Machine-learning estimates (not first-principles results).

Calculations on Pm-3m CoGa (110) on top of Pm-3m SrTiO3 (100) with ML-r2SCAN+rVV10 (remark: this method failed a lab check) yield a work of interfacial separation of 1.11 J m⁻².
With ML-r2SCAN+rVV10, we obtain for C2/m BiS2 (10-1) on top of P63mc CdSe (11-20) (remark: this method failed a lab check) a work of interfacial separation of 0.54 J m⁻².
Calculations on Cmcm CaPtO3 (010) on top of Pa-3 MgSe2 (110) with ML-r2SCAN+rVV10 (remark: this method failed a lab check) yield a work of interfacial separation of 1.64 J m⁻².
With ML-r2SCAN+rVV10, we obtain for P-6m2 NbN (10-10) on top of F-43m CdS (110) (remark: this method failed a lab check) a work of interfacial separation of 0.41 J m⁻².
Calculations on Pm-3n W(100) on Pm-3n V3Sb(110) with ML-r2SCAN+rVV10 (remark: this method failed a lab check) yield a work of interfacial separation of 6.45 J m⁻².
Calculations on Fd-3m LaRh2(111) on P31c Si3N4(10-10) with ML-r2SCAN+rVV10 (remark: this method failed a lab check) yield a work of interfacial separation of 3.30 J m⁻².
With ML-r2SCAN+rVV10, we obtain for P63/mmc MoTe2 (0001) on top of P63/mmc MoSe2 (0001) (remark: this method failed a lab check) a work of interfacial separation of 0.33 J m⁻².
Calculations on C2/m TiO (20-1) on top of Fm-3m PbTe (100) with ML-r2SCAN+rVV10 (remark: this method failed a lab check) yield a work of interfacial separation of 1.32 J m⁻².
Calculations on I4/mmm Cs2HgO2 (001) on top of I-42d CuGaSe2 (110) with ML-r2SCAN+rVV10 (remark: this method failed a lab check) yield a work of interfacial separation of 0.21 J m⁻².
With ML-r2SCAN+rVV10, we obtain for Pm-3m TbMg (111) on top of P42/mnm SnO2 (110) (remark: this method failed a lab check) a work of interfacial separation of 4.15 J m⁻².
Calculations on P21/c Ca3WO6 (10-1) on top of Im-3m Li (110) with ML-r2SCAN+rVV10 (remark: this method failed a lab check) yield a work of interfacial separation of 1.75 J m⁻².
With ML-r2SCAN+rVV10, we obtain for Fm-3m HfN (100) on top of Pn-3m Cu2O (110) (remark: this method failed a lab check) a work of interfacial separation of 2.81 J m⁻².
With ML-r2SCAN+rVV10, we obtain for Fm-3m Co2MnSi (111) on top of Pm-3m LaZn (100) (remark: this method failed a lab check) a work of interfacial separation of 3.66 J m⁻².
Calculations on F-43m ScNiSb (110) on top of Cc Ga2Se3 (010) with ML-r2SCAN+rVV10 (remark: this method failed a lab check) yield a work of interfacial separation of 1.27 J m⁻².
Calculations on Fm-3m Pd (100) on top of P213 FeSi (110) with ML-r2SCAN+rVV10 (remark: this method failed a lab check) yield a work of interfacial separation of 4.68 J m⁻².
With ML-r2SCAN+rVV10, we obtain for Ima2 Ba2In2O5(100) on Fm-3m TaN(100) (remark: this method failed a lab check) a work of interfacial separation of 2.58 J m⁻².
Calculations on Pnma LaRhO3 (110) on top of Pnna BiTaSe4 (010) with ML-r2SCAN+rVV10 (remark: this method failed a lab check) yield a work of interfacial separation of 1.16 J m⁻².
Calculations on Fm-3m NiSi2 (111) on top of P-4m2 InGaP2 (100) [zincblende (110)], coincidence cell 3 with ML-r2SCAN+rVV10 (remark: this method failed a lab check) yield a work of interfacial separation of 1.29 J m⁻².
With ML-r2SCAN+rVV10, we obtain for Fm-3m GeTe(111) on P-6m2 WN(10-12) (remark: this method failed a lab check) a work of interfacial separation of 2.52 J m⁻².
Calculations on P63/mmc Na3As (0001) on top of I4/mcm Hf2Si (001) with ML-r2SCAN+rVV10 (remark: this method failed a lab check) yield a work of interfacial separation of 1.41 J m⁻².
With ML-r2SCAN+rVV10, we obtain for P63/mmc V2AlC (0001) on top of Pnma YCuS2 (001) (remark: this method failed a lab check) a work of interfacial separation of 2.39 J m⁻².
With ML-r2SCAN+rVV10, we obtain for Fd-3m C (100) on top of Fm-3m GeTe (100) (remark: this method failed a lab check) a work of interfacial separation of 2.67 J m⁻².
Calculations on P-6m2 WN (0001) on top of P-3m1 Ni2In3 (01-11) with ML-r2SCAN+rVV10 (remark: this method failed a lab check) yield a work of interfacial separation of 3.68 J m⁻².
With ML-r2SCAN+rVV10, we obtain for P-3m1 HfS2 (0001) on top of R-3c Al2O3 (01-12), coincidence cell 2 (remark: this method failed a lab check) a work of interfacial separation of 0.40 J m⁻².